| Crystal | Method | Minimum atom–atom distance between film and substrate [Å] |
|---|---|---|
| MgS(100) [Fm-3m]/La2Zr2O7(110) [Fd-3m] stack | ML-r²SCAN+rVV10 | 2.01 |
| Bi2SiO5(100) [Cmc2_1]/Bi2MoO6(110) [Pca2_1] stack | ML-r²SCAN+rVV10 | 2.14 |
| YSi(111) [Cmcm]/PbZrO3(011) [Pbam] stack | ML-r²SCAN+rVV10 | 2.03 |
| NiSb(0001) [P6_3/mmc]/CdS(11-20) [P6_3mc] stack | ML-r²SCAN+rVV10 | 2.16 |
| Ti6Ge5(110) [Ibam]/La2Hf2O7(110) [Fd-3m] stack | ML-r²SCAN+rVV10 | 1.90 |
| PbTiO3(100) [P4mm]/CuGaSe2(110) [I-42d] stack | ML-r²SCAN+rVV10 | 1.88 |
| Ga2O3(100) [C2/m]/MgRh2O4(100) [Fd-3m] stack | ML-r²SCAN+rVV10 | 1.91 |
| Pbcm PbO(100) on Fm-3m BaF2(111) | ML-r²SCAN+rVV10 | 3.13 |
| P63/mmc Ti2GaN(0001) on P63/mmc YCuO2(11-20) | ML-r²SCAN+rVV10 | 1.97 |
| Ag2BaGeS4(001) [I-42m]/CoSi2(111) [Fm-3m] stack | ML-r²SCAN+rVV10 | 2.24 |
| HoAs(100) [Fm-3m]/SiC(110) [F-43m] stack | ML-r²SCAN+rVV10 | 2.27 |
| Pnma TiSi(001) on Fm-3m Cu(100), fit 4 | ML-r²SCAN+rVV10 | 2.26 |
| PbF2(110) [Fm-3m]/Ru(10-11) [P6_3/mmc] stack | ML-r²SCAN+rVV10 | 2.10 |
| Sr4As2O(001) [I4/mmm]/BaTiO3(100) [P4mm] stack | ML-r²SCAN+rVV10 | 2.48 |
| GeTe(11-20) [R3m]/NiS(11-20) [R3m] stack | ML-r²SCAN+rVV10 | 2.38 |
| Fd-3m NdPt2(110) on I-42m Ag2BaGeS4(100) | ML-r²SCAN+rVV10 | 2.39 |